Estimates, from a fitted model

Columns: ML-estimated E_g [eV]; ML-estimated bulk modulus [GPa]; ML-estimated thermal conductivity κ [W/(cm K)]
Tl3Sb0.3Bi0.7S3 1.5 22.7 0.00351
Cd0.5Mg0.7S0.3Se0.5 2.2 48.0 0.0156
Cr4Se7Sn 0.76 55 0.0173
Y2Cl2Sn (P4/mbm) 0.79 40.9 0.0365
Al5Si(PbS3)4 2.6 32.4 0.0084
Na0.94Rb0.06SbSe2 1.4 23.5 0.0079
Tm2HgS4 2.0 74 0.0175
Li2WBr6 1.6 17.3 0.0133
Hg0.2Cd3.8GeS6Co0.005 2.5 46.4 0.0134
DySrO3 4.5 116 0.0279
AgScGeS4 2.1 55 0.0101
MgTeO4 3.9 154 0.181
KH0.98F0.02 (Fm-3m) 5.3 14.7 0.0444
CsSc(MoO3)2 1.3 108 0.0387
potassium tetrabromogallate 4.5 11.5 0.0062
BaCu0.28Tl0.72SF 2.1 42.1 0.0093
KSrCIO3 5.0 33.9 0.0116
Nd2.4Ce0.6Si2S8Br (C2/c) 2.5 55 0.0096
La6Al2RuSe10Br7 1.6 38.8 0.0073
La0.95Ce0.05As2 0.54 66 0.0145
BaLa2CuO5 2.2 110 0.0203
In0.2Al0.8P 2.4 83 0.175
InHg4As0.75Br5.25 2.2 21.7 0.00323
Nb9V0.95P0.05O25 3.2 148 0.0215
PS2Se2Tl3 2.0 20.9 0.00351
RbNd3In2S8 2.3 54 0.0106
TeAsOs 0.69 136 0.087
BaSiGa2Se6 2.8 39.5 0.0065
Cs2AgSbO3 2.9 22.7 0.0063
Cs2ReH9 5.1 12.8 0.0144
CuNb0.6Ta0.4N2 1.4 183 0.068
SmPO2Se 2.7 66 0.0263